A fitted model's guesses:

MgCO<sub>3</sub>·5H<sub>2</sub>O (space group P1)
functional: ML-HSE06
estimated min. direct gap: 6.78 eV

AgCs<sub>4</sub>I<sub>3</sub> (space group Cmmm)
functional: ML-HSE06
estimated min. direct gap: 2.88 eV

Ag2SnSO (space group Cm)
functional: ML-HSE06
estimated min. direct gap: 1.87 eV

SrO3 (space group I4/mcm)
functional: ML-r2SCAN
estimated min. direct gap: 2.93 eV

Cu<sub>3</sub>La<sub>4</sub>O<sub>6</sub>P<sub>3</sub>Pr<sub>2</sub> (space group Cmc2<sub>1</sub>)
functional: ML-HSE06
remark: 4f levels left out
estimated min. direct gap: 1.00 eV

RbKGa₂Cl₈ (space group #148)
functional: ML-HSE06
estimated min. direct gap: 6.20 eV

BaO<sub>4</sub>Tb<sub>2</sub> (space group Fd-3m)
functional: ML-r2SCAN
remark: 4f levels left out
estimated min. direct gap: 3.87 eV

Gd3Mn3Al2Se12 (space group P1)
functional: ML-HSE06
estimated min. direct gap: 0.73 eV